Surrogate-model predictions

* Be(0001) on NaF(110) (rock salt structure): ML-r2SCAN+rVV10 (remark: this method failed a lab check: a work of adhesion's change between two substrates) work of separation 0.54 J m-2
* LaCu$_{2}$(10$\bar{1}$1)/MnPt(001) junction: ML-r2SCAN+rVV10 work of separation 2.9 J m-2
* CuAl$_{2}$(211)/NbRh$_{3}$(110) junction: ML-r2SCAN+rVV10 work of separation 4.93 J m-2
* TaN(10$\bar{1}$0) (P$\bar{6}$2m)/Nb$_{2}$C(100) junction: ML-r2SCAN+rVV10 work of separation 4.29 J m-2